Crystal & Symmetry & Theory & Lowest plasma frequency [eV] \\
\hline
Sc$_{7}$Fe$_{3}$ & C2/m & ML-r2SCAN & 1.3 \\
Pt13In3 & Amm2 & ML-r2SCAN & 3.3 \\
Ga$_{3}$Zn$_{2}$Zr$_{3}$YLa & Cmmm & ML-r2SCAN & 1.9 \\
Pd$_{3}$Ag$_{6}$Sr$_{2}$ & R$\bar{3}$c & ML-r2SCAN & 3.9 \\
NiNSe & P21/c & ML-r²SCAN+rVV10 & 1.0 \\
RhCo$_{5}$La$_{12}$ & C2/m & ML-r²SCAN+rVV10 & 2.6 \\
Bi$_{3}$NiSr & Pmn2$_{1}$ & ML-r2SCAN & 3.2 \\
GaMgSr$_{2}$ & P4/mmm & ML-r2SCAN & 3.5 \\
Rh$_{4}$Zr$_{3}$P$_{4}$ & Immm & ML-r2SCAN & 1.9 \\
BaRuAl4 & Pmma & ML-r2SCAN & 2.3 \\
Rb3Sn2Bi3 & Cmcm & ML-r²SCAN+rVV10 & 0.4 \\
Y2GaSi2 & Immm & ML-r2SCAN & 3.3 \\